Surrogate-model predictions (not calculations):

Ni(ClO3)2 (space group P21/c), (110) surface by ML-r2SCAN+U → ionization energy 8.13 eV
LaKTe2 (space group Fd-3m), (111) facet by ML-r2SCAN+rVV10 → ionization energy 3.44 eV
PbGeS4 (space group P21/c), (011) facet by ML-r²SCAN → ionization energy 5.96 eV
Sr9Cu2Mg4O14 (space group C2/m), (010) surface by ML-r²SCAN → ionization energy 2.97 eV
CdNa2K2P2 (space group R-3m), (10-14) facet by ML-r2SCAN+rVV10 → ionization energy 2.72 eV
MnCa5O6 (space group C2/m), (131) facet by ML-r²SCAN → ionization energy 2.96 eV
Zn4MnSe4S (space group Imm2), (001) surface by ML-r²SCAN → ionization energy 5.88 eV
SrMg3(PO4)2(SO4) (space group P-3), (0001) surface by ML-r2SCAN+rVV10 → ionization energy 7.12 eV